Estimated by a model fitted to DFT

| Compound | Symmetry | Case | Method | Remark | Result |
|---|---|---|---|---|---|
| 4H-SiC | - | (Ge_C + Li_i) complex | estimated hybrid DFT (HSE06) | - | binding energy (positive if they attract) (between neutral defects) 0.35 eV |
| monoclinic HfO2 | P21/c | C on Hf's site next to Re on Hf's site | ML-estimated hybrid DFT (HSE06) | shallow levels aren't counted | transition level above valence band (+1/0) 3.77 eV |